Within ML-r²SCAN+rVV10, Ba4Hf3O10 (I4/mmm, No. 139) (temperature: 300) is found to have an isotope-pure κ_ph at T = 300 K, averaged over directions (BTE, r2SCAN) of 4.7 W/(m·K).